1L SnS in contact with Pd(111)
functional: ML-r2SCAN+rVV10
work of adhesion W_adh for rigid separation: 2.0 J/m2

TiCu₂Al/H-terminated diamond(001) Schottky junction
functional: ML-r2SCAN with HSE06 band edges
remark: this method failed a lab check
electron Schottky barrier: 4.9 eV

Sr₂CaUO₆ (space group Fm3̄m, #225)
functional: ML-GW (G0W0@r2SCAN)
predicted band gap: 4.8 eV

orthorhombic SrGd₂O₄(001) on top of hexagonal BaNiO₃(112̄0)
functional: ML-r2SCAN+rVV10 with HSE06 band edges
remark: 4f levels left out
barrier height for holes going from SrGd₂O₄ to BaNiO₃: 0.9 eV

MgNbRuGa (space group F-43m)
functional: ML-r2SCAN
average electron effective mass: 0.4 m₀

Mg₅Zn₂CdTe₅S₃ (space group I4̄2m, #121)
functional: ML-r2SCAN+rVV10
average lattice thermal conductivity κL at room temperature without isotope scattering (Boltzmann transport equation, r2SCAN): 6 W m-1 K-1

Co(0001)/rutile-structured IrO₂(110) interface
functional: ML-r2SCAN+rVV10
remark: this method failed a lab check
interface separation energy: 2.9 J/m2

Zn₃Mo₂O₉ (space group P2₁/m, #11), O vacancy (V_O)
functional: ML-HSE06
remark: further charges may be stable
(0/-1) CTL above the VBM: 4.0 eV

K₂H₈IN₂Cl₃ (space group I4₁/amd, #141)
functional: ML-r2SCAN
average lattice thermal conductivity κL at room temperature without isotope scattering (Boltzmann transport equation, r2SCAN): 0.9 W m-1 K-1

MgInF5 (space group P-1)
functional: ML-r2SCAN
modulus of rigidity (G): 35 GPa

C₁₆H₂₄Mn₂N₂O₁₀ (space group P1̄, #2), Si dopant on a N site (Si_N)
functional: ML-r2SCAN with HSE06 band edges
remark: further charges may be stable
(0/-1) CTL above the VBM: 2.8 eV

orthorhombic GeAsSe(001)/tetragonal Pr₂O₂Te(103)
functional: ML-r2SCAN+rVV10
remark: this method failed a lab check
work of separation per unit area: 0.4 J/m2

(0001)-oriented GeRuO₃ surface (space group R3̄, #148)
functional: ML-r2SCAN
IP: 4.8 eV

InAs/In0.25Al0.4375Ga0.3125Sb on AlAs0.25Sb0.75(001)
functional: ML-HSE06 with spin–orbit coupling
remark: this method failed a lab check
barrier height for electrons going from InAs to In₀.₂₅Al₀.₄₃₇₅Ga₀.₃₁₂₅Sb: 1.2 eV

RaTi₄(PO₄)₆ (space group R3̄, #148)
functional: ML-r2SCAN
mh*: 11 m₀

amorphous Cu96Nb4 oxide
functional: ML-r2SCAN with HSE06's shift
remark: a learned potential made the glass; this method failed a lab check
predicted Tauc-plot optical bandgap: 3.2 eV

Y₂Pd₂Ga₂C (space group C2/m, #12)
functional: ML-r2SCAN
bulk modulus B0: 106 GPa

monolayer SnSe2 on RuAl(110)
functional: ML-r2SCAN+rVV10 with HSE06 band edges
remark: this method failed a lab check
electron Schottky barrier: 0.3 eV

(100)-oriented Ba₃ThSe₇ surface (space group Imm2, #44)
functional: ML-r2SCAN+rVV10
IP: 4.6 eV

RbLaPdO3 (space group C2/m)
functional: ML-r2SCAN
average electron effective mass: 0.5 m₀

V₄Cu₄SnPbO₂₀ (space group Ima2, #46)
functional: ML-r2SCAN+U
remark: without LO-TO splitting
highest phonon wavenumber at q = 0 (without LO–TO splitting): 969 cm-1

α-Co₂Si(100)/tetragonal AlInP₂(100) [zincblende (110)]
functional: ML-r2SCAN+rVV10
remark: this method failed a lab check
work of separation per unit area: 3.3 J/m2

Ti3Nb10B2S30 (space group P-6m2)
functional: ML-HSE06
predicted band gap: 0.0 eV

Sr₄Al₅BiO₁₄ (space group P2₁/c, #14)
functional: ML-r2SCAN
average electron effective mass: 0.8 m₀

(0001)-oriented Sr₄O₃ surface (space group R3̄m, #166)
functional: ML-r2SCAN
work function Φ: 3.7 eV

Pb₂CoGe₂O₇ (space group P4̄2₁m, #113)
functional: ML-r2SCAN+U and HSE06
low-frequency dielectric constant: 17

largely disordered Hf₃Pt gate electrode on amorphous ZrO₂, with 7 O/nm² at the interface
functional: ML-r2SCAN
remark: a learned potential made the glass
work of adhesion Wad for rigid separation: 4.1 J/m2

CH₁₀InFN₂O₆P₂ (space group Cmcm, #63), antisite O on the F sublattice (O_F)
functional: ML-HSE06
remark: further charges may be stable
(0/-1) CTL above the VBM: 2.5 eV

MgVS₂ (space group R3̄m, #166)
functional: ML-r2SCAN+rVV10
average electron effective mass: 1.3 m₀

Nb₃Rh/SiGe(001) Schottky junction
functional: ML-r2SCAN with HSE06 band edges
remark: this method failed a lab check
electron Schottky barrier: 0.6 eV

Rb₂CaCeAs₈S₆₂ (space group P1̄, #2)
functional: ML-r2SCAN+rVV10
predicted band gap: 0.5 eV

Y(0001)/rock salt-structured NaCl(001) interface
functional: ML-r2SCAN+rVV10 with HSE06 band edges
electron Schottky barrier: 1.3 eV